1. Y2MgN in P63/mmc: ML-r2SCAN intensity reflection coefficient at 550 nm 47.3 %
2. RhGe2Al in Cmcm: ML-r2SCAN Poisson's coefficient ν 0.313